Machine-learning estimates, not calculations

Q: What does ML-estimated r²SCAN+rVV10 give for NbP(101) (I4_1md)/SrCO3(001) (Pnma) (remark: this method failed a lab check: work of separation)?
A: The separation work is 0.81 J/m^2.